Estimates for ideal, clean interfaces

At the surrogate r2SCAN+rVV10 level, full-Heusler Co2MnSn(100) deposited on cubic CrN(100) (remark: this method failed a lab check: work of separation) shows a work of separation W_sep of 3.5 J/m2.
According to surrogate r2SCAN+rVV10, hexagonal Nb3Se4(10-10) deposited on hexagonal MnBi(10-10) has a work of separation W_sep of 0.9 J/m2.
According to surrogate r2SCAN+rVV10, tetragonal Zr2Ni(101) deposited on cubic ZrN(100) has a work of separation W_sep of 2.9 J/m2.
At the surrogate r2SCAN+rVV10 level, CuZn(110) on WB(110) (α-MoB structure) (remark: this method has passed no lab check, and failed one on pairs that react) shows a work of separation W_sep of 2.9 J/m2.
According to surrogate r2SCAN+rVV10, orthorhombic BiInO3(100) deposited on cubic CdS(110) has a work of separation W_sep of 1 J/m2.
At the surrogate r2SCAN+rVV10 level, B1 NdSb(100) deposited on orthorhombic RuB2(001) shows a work of separation W_sep of 2.6 J/m2.
According to surrogate r2SCAN+rVV10, Pmmn Cu3Al(001) on P6/mmm CoSn(10-10) has a work of separation W_sep of 3.4 J/m2.
At the surrogate r2SCAN+rVV10 level, Fm-3m InTe(110) on Fdd2 Ba3P4(100) (remark: this method failed a lab check: work of separation) shows a work of separation W_sep of 0.9 J/m2.